| crystal | space group | theory | result |
|---|---|---|---|
| Sr2Zn8Cu8Si3Au2 | No. 44 | ML-r²SCAN | minimum unscreened plasma energy over polarizations 3.60 eV |
| Zr3Ga4C3N4 | C2221 | ML-r²SCAN | volume 12.2 Å³ per atom |
| NaSc3Bi2Te8 | No. 11 | ML-r²SCAN | sum of IR intensities 5449 km/mol |
| TiZr3O8 | Immm | ML-r2SCAN + SOC | spin-splitting coefficient α_VB 0.0000 eV Å |